Rough figures, taken from calculations and perturbed at random

{"compound": "polar orthorhombic HfO2", "system": "nitrogen in place of one oxygen atom paired with tantalum replacing a hafnium atom", "method": "approximate HSE06", "remark": "some electrons of N_O–Ta_Hf(-6) may be the host's own; N_O–Ta_Hf(-6) may not be converged; some electrons of Ta_Hf(-5) may be the host's own; Ta_Hf(-5) may not be converged", "binding energy (positive if they attract) (N_O(-1) + Ta_Hf(-5) → N_O–Ta_Hf(-6)) [eV]": -1.02}